Throughout this document, values are a machine-learned model's estimates of what the named functional would produce, not calculations or measurements. Some random noise has been added.

For the H_O substitutional defect immediately neighbouring interstitial H in rutile TiO2, the estimated HSE06 association energy (energy released on pairing, with all species neutral) is 1.8 eV.
We consider N at an interstitial site located at the Si(110)/Mo3Ge (A15) boundary (remark: an idealized interface), for which the estimated r2SCAN segregation energy (energy change on moving the dopant from inside the semiconductor to its most stable interface site) is about -1.38 eV.
If estimated HSE06 is used for the vacancy-centred C4V cluster in germanium with the Mn interstitial attached, the resulting neutral-interstitial binding energy is 2.7 eV.
Method: estimated r2SCAN; property: interface segregation energy; structure: an interface between amorphous Lu2O3 and Ge(001) containing the Li interstitial (remark: an idealized interface; a learned potential made the glass); value: -1.9 eV.
Turning to the B_i defect and Ca occupying one Cd site in adjacent positions in the zinc-blende CdTe lattice, the estimated HSE06 complex binding energy (sum of the two neutral formation energies minus that of the neutral pair) amounts to 0.86 eV.
With exchange and correlation described by estimated r2SCAN, the interfacial segregation energy for an extra Cl atom between lattice sites at the plane of contact between amorphous HfO2 and Ge(001) (remark: an idealized interface; a learned potential made the glass) is -3.8 eV.
For reference, the estimated HSE06 binding energy (separated minus paired, all defects neutral) for the nearest-neighbour configuration of H on the F sublattice and Br occupying one F site in CaF2 is 0.1 eV.
Modelling the nearest-neighbour pair of the Li_i defect and a single Cr interstitial in zinc-blende ZnS with estimated HSE06, one finds that the pair stabilization energy (energy saved by combining two neutral defects into a neutral complex) is about 0.5 eV.
In estimated r2SCAN, the energy of segregation (dopant at the optimal interface site minus dopant in the semiconductor) associated with one Ta atom in an interstitial position at an interface site in the Mo/Ge(110) stack (remark: an idealized interface) is -3.8 eV.
What does estimated r2SCAN give for the relaxed separation energy per unit area of the W(110)/rock salt-type TiN(110) junction incorporating N at a coverage of 0.82 ML (remark: not checked against measurements)? 2.5 J/m2.
